BaSr2O3 (space group No. 164), point defect F_O; ML-r2SCAN with HSE06 band edges (remark: further charges may be stable); charge-state transition level (+1/0) referenced to the VBM 4.12 eV
AgAsTeO6 (space group No. 163), point defect Sr_Ag; ML-hybrid DFT (HSE06) (remark: further charges may be stable); charge-state transition level (+1/0) referenced to the VBM 2.13 eV
Hf2TiS6 (space group C2/m), F on S's site; ML-r2SCAN+rVV10 with HSE06 band edges (remark: further charges may be stable); charge-state transition level (+1/0) referenced to the VBM 0.99 eV
ordered Mg0.25Cd0.75Se (space group No. 3), point defect v_Cd; ML-hybrid DFT (HSE06) (remark: further charges may be stable); charge-state transition level (+1/0) referenced to the VBM 0.37 eV
LiErTe2 (space group P-421m), Cr on Er's site; ML-hybrid DFT (HSE06) (remark: further charges may be stable; 4f levels left out); charge-state transition level (+1/0) referenced to the VBM 0.01 eV
Li2Sr2Si5O13 (space group No. 2), point defect Si_Li; ML-hybrid DFT (HSE06) (remark: further charges may be stable); charge-state transition level (+1/0) referenced to the VBM 5.26 eV
Zn2HfO4 (space group No. 91), point defect Zn_i; ML-hybrid DFT (HSE06) (remark: further charges may be stable); charge-state transition level (+1/0) referenced to the VBM 4.05 eV
Ag2ZnSiTe4 (space group No. 121), point defect Ag_Si; ML-r2SCAN with HSE06 band edges (remark: further charges may be stable); charge-state transition level (+1/0) referenced to the VBM 0.03 eV
Sr3SiO (space group No. 62), point defect Li_Sr; ML-hybrid DFT (HSE06) (remark: further charges may be stable); charge-state transition level (+1/0) referenced to the VBM 0.01 eV
ZrGeO4 (space group No. 65), point defect Mn_Zr; ML-r2SCAN with HSE06 band edges (remark: further charges may be stable); charge-state transition level (+1/0) referenced to the VBM 0.66 eV
SO3 (space group No. 19), point defect v_O; ML-hybrid DFT (HSE06) (remark: further charges may be stable); charge-state transition level (+1/0) referenced to the VBM 1.40 eV
ordered Mg0.25Cd0.75Te (space group No. 121), point defect Al_Mg; ML-r2SCAN+rVV10 with HSE06 band edges (remark: further charges may be stable); charge-state transition level (+1/0) referenced to the VBM 1.99 eV
MgS (space group P63mc), S on Mg's site; ML-DD-RSH-CAM (remark: further charges may be stable); charge-state transition level (+1/0) referenced to the VBM 1.81 eV
Be4Te3S (space group Pmn21), interstitial S; ML-DD-RSH-CAM (remark: further charges may be stable); charge-state transition level (+1/0) referenced to the VBM 0.25 eV
TiO2 (space group No. 61), point defect Nb_Ti; ML-hybrid DFT (HSE06) (remark: further charges may be stable); charge-state transition level (+1/0) referenced to the VBM 3.71 eV
Sr2GaAlSe5 (space group No. 36), point defect F_Se; ML-r2SCAN+rVV10 with HSE06 band edges (remark: further charges may be stable); charge-state transition level (+1/0) referenced to the VBM 2.18 eV
CdGeP2 (space group No. 122), point defect v_P; ML-hybrid DFT (HSE06) (remark: further charges may be stable); charge-state transition level (+1/0) referenced to the VBM 0.49 eV
Ta2O5 (space group No. 217), point defect O_i; ML-hybrid DFT (HSE06) (remark: further charges may be stable); charge-state transition level (+1/0) referenced to the VBM 1.52 eV
Ca2CuNiC4O12 (space group I-42m), Ca on Ni's site; ML-r2SCAN with HSE06 band edges (remark: further charges may be stable); charge-state transition level (+1/0) referenced to the VBM 0.58 eV
AgCu2PS4 (space group No. 31), point defect Cl_S; ML-r2SCAN with HSE06 band edges (remark: further charges may be stable); charge-state transition level (+1/0) referenced to the VBM 0.99 eV
SrCaSi (space group Pnma), Cr on Ca's site; ML-r2SCAN with HSE06 band edges (remark: further charges may be stable); charge-state transition level (+1/0) referenced to the VBM 0.29 eV
SrTeSe2 (space group No. 6), point defect H_i; ML-r2SCAN+rVV10 with HSE06 band edges (remark: further charges may be stable); charge-state transition level (+1/0) referenced to the VBM 0.92 eV
TaI2Cl2 (space group No. 71), point defect Se_Cl; ML-r2SCAN+rVV10 with HSE06 band edges (remark: further charges may be stable); charge-state transition level (+1/0) referenced to the VBM 0.51 eV
MgTiO3 (space group No. 161), point defect v_O; ML-hybrid DFT (HSE06) (remark: further charges may be stable); charge-state transition level (+1/0) referenced to the VBM 4.31 eV
Ge (space group Fd-3m), interstitial H; ML-hybrid DFT (HSE06) (remark: further charges may be stable); charge-state transition level (+1/0) referenced to the VBM 0.58 eV
AlN (space group No. 186), point defect Si_Al; ML-hybrid DFT (HSE06) (remark: further charges may be stable); charge-state transition level (+1/0) referenced to the VBM 5.41 eV
Si2(CN2)N2 (space group No. 41), point defect Cl_N; ML-hybrid DFT (HSE06) (remark: further charges may be stable); charge-state transition level (+1/0) referenced to the VBM 2.35 eV
Sr3CaO4 (space group Cmmm), C on O's site; ML-hybrid DFT (HSE06) (remark: further charges may be stable); charge-state transition level (+1/0) referenced to the VBM 2.15 eV
AgAlTeSe (space group F-43m), Sc on Ag's site; ML-hybrid DFT (HSE06) (remark: further charges may be stable); charge-state transition level (+1/0) referenced to the VBM 1.53 eV
B4H (space group P2/m), B vacancy; ML-r2SCAN with HSE06 band edges (remark: further charges may be stable); charge-state transition level (+1/0) referenced to the VBM 0.91 eV
ScRh3O6 (space group No. 2), point defect v_Sc; ML-r2SCAN with HSE06 band edges (remark: further charges may be stable); charge-state transition level (+1/0) referenced to the VBM 0.46 eV
Ba2HfTiO6 (space group P4mm), Cl on O's site; ML-r2SCAN with HSE06 band edges (remark: further charges may be stable); charge-state transition level (+1/0) referenced to the VBM 3.58 eV